MgIn4Bi4 in R3m | ML-r2SCAN+rVV10 | SOC-corrected formation energy: -0.02 eV atom⁻¹